Output of a DFT surrogate (not calculations).

We ran ML-r2SCAN+rVV10 on Sb(0001)/TiB(210) (remark: this method failed a lab check) and found that its work of separation is 1.53 J/m².

We ran ML-r2SCAN+rVV10 on Nb(110)/BeAl2O4(101) (remark: this method failed a lab check) and found that its work of separation is 1.92 J/m².

When Sc(0001)/Ca-ended CaTiO3(010) is calculated with ML-r2SCAN+rVV10 (remark: this method failed a lab check), the work of separation is 1.88 J/m².

When In(101)/NiSi(210) is calculated with ML-r2SCAN+rVV10 (remark: this method failed a lab check), the work of separation is 1.82 J/m².